Learned estimates of DFT results

ML-r2SCAN run on Sc₂HfCo₅B₂ (P4/mbm, no. 127), neutral V_{Hf} center, in the hafnium-rich limit finished: formation energy = 4.09 eV
ML-r2SCAN run on Sc₂ZnSbPd₂Pt₈ (P3m1, no. 156) finished: shear modulus of elasticity = 65 GPa
an ML model of a dielectric-dependent hybrid+SOC run on AgNbO₃/SrZr₀.₂₅Ti₀.₇₅O₃ heterojunction on a (001) SrTiO₃ substrate (remark: this method failed a lab check) finished: conduction-band edge of SrZr₀.₂₅Ti₀.₇₅O₃ above that of AgNbO₃ = 0.65 eV
ML-r2SCAN, quasi-harmonic to first order run on Ba₂PoCO₆ (Fm3̄m, no. 225) finished: direction-averaged linear expansion coefficient α_L(300 K) computed with the r2SCAN functional = 15.1 ppm/K
ML-r2SCAN run on crystalline W₃AlN₄/a-HfO₂, with 7 interfacial O atoms per nm² (remark: a learned potential made the glass; this method failed a lab check) finished: effective gate work function φ_m,eff = 4.76 eV
ML-r2SCAN run on Zn solute in Ag at 600 K finished: grain boundary segregation free energy = -0.14 eV
ML-r2SCAN run on SrLaNb₂O₈ (I4̄, no. 82), (103) face finished: surface formation energy = 0.65 J/m²
ML-r2SCAN+rVV10 run on CuLa3V4 (R-3m), (0001) surface finished: E_vac − E_F = 2.86 eV